Estimates, from a fitted model

For each compound: ML-estimated static dielectric constant ε_s; ML-estimated melting point [K]; ML-estimated bulk modulus [GPa]; ML-estimated band gap [electronvolts]; ML-estimated volume per atom [Å³]
AlLiC 13.8, 1821, 120, 2.08, 10.1
Y2Zr2V2Sb2O17 13.6, 1743, 120, 3.14, 13.2
Y4Fe3S9 16.7, 1693, 73, 1.13, 21
Sc1.83Fe0.17O3 15.7, 2303, 190, 3.78, 11.8
Cs5PS4Se 7.0, 909, 15, 2.88, 37
Fe2SeO6 14.2, 1187, 120, 2.19, 11.5
HgK4Sb2 8.6, 885, 14, 1.23, 43
Zn0.6Cu0.4Cr2O4 10.3, 2054, 180, 2.32, 10.3